{"compound": "Al50Sn14B36 glass (at.%)", "method": "ML-r²SCAN", "remark": "a learned potential made the glass; the modulus is about 15% above a fully relaxed glass's", "Young's modulus (Y) [GPa]": 98}
{"compound": "Ba2NbN3", "space_group": "Cmce", "system": "(110) surface, from the bulk band edges", "method": "ML-r²SCAN", "VBM depth below vacuum [eV]": 2.52}
{"compound": "sodium silver osmium fluoride (Na3AgOs2F14)", "space_group": "P-1", "method": "ML-r²SCAN", "estimated E_gap [eV]": 1.69}
{"compound": "lithium copper tin oxide (LiCu3Sn2O6)", "space_group": "P-1", "method": "ML-r²SCAN", "modulus of rigidity (G) [GPa]": 41.6}
{"compound": "LiTiSe2", "space_group": "R3m", "system": "(10-14) surface", "method": "ML-r²SCAN", "surface formation energy [J/m^2]": 0.41}
{"compound": "BaO–Al2O3 glass (72.6 mol% BaO, 27.4 mol% Al2O3)", "method": "ML-r²SCAN+rVV10", "remark": "a learned potential made the glass", "Young's modulus (Y) [GPa]": 55}
{"compound": "LiAl8Ag7Se4S12", "space_group": "P-1", "method": "ML-r²SCAN", "hole mass [m0]": 2.56}
{"compound": "potassium barium fluoride (K4Ba3F10)", "space_group": "I4/mmm", "method": "ML-r²SCAN", "modulus of rigidity (G) [GPa]": 15.9}
{"compound": "La2Ta2ZnSnC5", "space_group": "C2/m", "method": "ML-r²SCAN", "plasma frequency [eV]": 2.81}
{"compound": "amorphous Ge85Y15 oxide", "method": "ML-r²SCAN+rVV10", "remark": "a learned potential made the glass", "density (d) [g/cm^3]": 4.18}
{"compound": "tetragonal NiF2(101) covered by cubic HgF2(111)", "method": "ML-r²SCAN+rVV10 with HSE06 band edges", "VBM of HgF2 relative to NiF2 [eV]": -0.52}
{"compound": "AuNi on amorphous ZrO2", "method": "ML-r²SCAN", "remark": "a learned potential made the glass; this method failed a lab check", "gate electrode EWF [eV]": 4.61}
{"compound": "Ga2AlAsTe3", "space_group": "Cc", "method": "ML-QSGW", "estimated E_gap [eV]": 1.65}
{"compound": "barium palladium sulfide (Ba6Pd2S)", "space_group": "P21/c", "method": "ML-r²SCAN", "plasma frequency [eV]": 1.25}
{"compound": "WRu3 intermetallic", "space_group": "Pmmn", "system": "(2 0 1) surface plane", "method": "ML-r²SCAN", "workfunction [eV]": 4.74}
{"compound": "orthorhombic Sr3P4(110) covered by orthorhombic SnS(100)", "method": "ML-r²SCAN+rVV10 with HSE06 band edges", "VBM of SnS relative to Sr3P4 [eV]": -0.08}